Approximate values from a learned model for possibly hypothetical materials (not calculations):

crystal; symmetry; case; method; result
RbLaS2 (rubidium lanthanum sulfide); R-3m; at T = 300 K; ML-r²SCAN+rVV10; lattice thermal diffusivity 2.83 mm²/s
Co3Fe9Ge; P63/mmc; -; ML-r2SCAN meta-GGA; Fermi velocity v_F (rms) 3.53 ×10⁵ m/s
La3RuIn2 intermetallic; P2/m; -; ML-r2SCAN meta-GGA; optical dielectric constant (imaginary part, 633 nm) 22.0
KGa(SO4)2; C2/m; -; ML-r2SCAN meta-GGA; Debye temperature θ_D 426 K
cubic CsF (100)/orthorhombic Sb2Se3 (100) heterostructure, coincidence cell 2; -; -; ML-r²SCAN+rVV10 with HSE06 band edges; band offset CBM(CsF) − CBM(Sb2Se3) 4.12 eV
trigonal CaI2 (0001)/cubic NaF (100) heterostructure; -; -; ML-r²SCAN+rVV10 with HSE06 band edges; band offset CBM(CaI2) − CBM(NaF) -3.00 eV
CuAlSn2P4 (copper aluminum tin phosphide); I-42m; -; ML-r²SCAN+rVV10; estimated E_g (direct) 0.78 eV
SrCa4Pt intermetallic; Immm; -; ML-r2SCAN meta-GGA; C_abs/V of a small sphere in water (400–700 nm) 63.0 μm²/μm³
AmMoO4F; C2/m; -; ML-r²SCAN+U; saturation magnetisation μ_0M_s 0.584 T
HfTlCuHgS4; P-1; -; ML-r2SCAN meta-GGA; electron effective mass for density of states calculations 1.16 m₀
Zr2SiO4; I-42d; -; ML-r2SCAN meta-GGA; ε_ion 9.5
Fm-3m CaSe(100) on R-3m GaGeTe(0001), fit 2; -; -; ML-r²SCAN+rVV10; interface dipole -0.03 eV
ScCoZn intermetallic; Pnma; -; ML-r2SCAN meta-GGA; spectral position of the reflectivity minimum 523 nm
Ca6OSm2F3; C2/m; -; ML-r2SCAN meta-GGA; C11 72 GPa
BiAlSeO6; P312; -; ML-r2SCAN meta-GGA; maximum k_t² 0.11 %
Rb2NiP2O7; C2/c; -; ML-r2SCAN meta-GGA; density 3.76 g/cm3